Ca1 Fe4 Na6 O24 P6 Sr1 (R$\bar{3}$, no. 148) by ML-r2SCAN+U (remark: without LO-TO splitting) -> highest optical phonon frequency at Γ 1145 cm-1